Formula; Space group; Theory; Result
SrSeO4; I41/a; ML-r²SCAN, quasi-harmonic to first order; mean linear thermal expansion at 300 K by r2SCAN 13.6 10⁻⁶/K
MgVSe2; R-3m; ML-r²SCAN+rVV10, quasi-harmonic to first order; mean linear thermal expansion at 300 K by r2SCAN 13.4 10⁻⁶/K
Bi3Al5O12; Ia-3d; ML-r²SCAN; mean linear thermal expansion at 300 K 10.4 ppm/K
Sc5Mo3N8; R-3m; ML-r²SCAN; mean linear thermal expansion at 300 K 6.8 ppm/K
Sr2FeTeO6; P-1; ML-r²SCAN+U; mean linear thermal expansion at 300 K 10.4 ppm/K
Mg4SiPtO8; P1; ML-r²SCAN; mean linear thermal expansion at 300 K 7.5 ppm/K
BaAg2Au3; P6/mmm; ML-r²SCAN, quasi-harmonic to first order; mean linear thermal expansion at 300 K by r2SCAN 18.9 10⁻⁶/K
WMo6Re2C9; P-62m; ML-r²SCAN; mean linear thermal expansion at 300 K 4.3 ppm/K
Ca3Tl3Ga2Ag10Au3; Pnma; ML-r²SCAN, quasi-harmonic to first order; mean linear thermal expansion at 300 K by r2SCAN 21.2 10⁻⁶/K
ThN; Fm-3m; ML-r²SCAN; mean linear thermal expansion at 300 K 6.8 ppm/K
NbTe4As3; P6_3/m; ML-r²SCAN; mean linear thermal expansion at 300 K 15.8 ppm/K
Hf3InC; Cm; ML-r²SCAN; mean linear thermal expansion at 300 K 6.9 ppm/K
YAu8In2; C2/m; ML-r²SCAN, quasi-harmonic to first order; mean linear thermal expansion at 300 K by r2SCAN 18.3 10⁻⁶/K
YZr2B7W4; P321; ML-r²SCAN, quasi-harmonic to first order; mean linear thermal expansion at 300 K by r2SCAN 5.3 10⁻⁶/K
AlAsO4; I4_1md; ML-r²SCAN, quasi-harmonic to first order; mean linear thermal expansion at 300 K by r2SCAN 5.9 10⁻⁶/K
CoIr2Pd; R-3m; ML-r²SCAN; mean linear thermal expansion at 300 K 9.1 ppm/K
Hg3V2O6; C2/m; ML-r²SCAN, quasi-harmonic to first order; mean linear thermal expansion at 300 K by r2SCAN 12.7 10⁻⁶/K
MgSe; Fm-3m; ML-r²SCAN, quasi-harmonic to first order; mean linear thermal expansion at 300 K by r2SCAN 17.2 10⁻⁶/K
Ni3Al; Pm-3m; ML-r²SCAN, quasi-harmonic to first order; mean linear thermal expansion at 300 K by r2SCAN 10.9 10⁻⁶/K
Zr4Sc6Ti2O21; Pmmn; ML-r²SCAN; mean linear thermal expansion at 300 K 8.0 ppm/K
YTiNi8B2; P6/mmm; ML-r²SCAN, quasi-harmonic to first order; mean linear thermal expansion at 300 K by r2SCAN 9.9 10⁻⁶/K
Ge2SiN; P6_3/mmc; ML-r²SCAN, quasi-harmonic to first order; mean linear thermal expansion at 300 K by r2SCAN 5.1 10⁻⁶/K
HfAl4C4; P-3m1; ML-r²SCAN, quasi-harmonic to first order; mean linear thermal expansion at 300 K by r2SCAN 5.9 10⁻⁶/K
BaTiO2(O2); Pna21; ML-r²SCAN, quasi-harmonic to first order; mean linear thermal expansion at 300 K by r2SCAN 11.4 10⁻⁶/K
HfTa2TiN3; P2; ML-r²SCAN; mean linear thermal expansion at 300 K 5.6 ppm/K
RuNi3Si8; Pm-3m; ML-r²SCAN; mean linear thermal expansion at 300 K 8.8 ppm/K
NdAgAs2; P-1; ML-r²SCAN+rVV10, quasi-harmonic to first order; mean linear thermal expansion at 300 K by r2SCAN 13.9 10⁻⁶/K
I2Cu3; I4/mmm; ML-r²SCAN, quasi-harmonic to first order; mean linear thermal expansion at 300 K by r2SCAN 28.0 10⁻⁶/K
Li2CdO2; P-4m2; ML-r²SCAN; mean linear thermal expansion at 300 K 14.2 ppm/K
AgZn2AlS4; Pmmn; ML-r²SCAN, quasi-harmonic to first order; mean linear thermal expansion at 300 K by r2SCAN 7.3 10⁻⁶/K
LaIr6B4; P6/mmm; ML-r²SCAN, quasi-harmonic to first order; mean linear thermal expansion at 300 K by r2SCAN 6.2 10⁻⁶/K
Sc6SnS3; P2_1/m; ML-r²SCAN+rVV10; mean linear thermal expansion at 300 K 11.3 ppm/K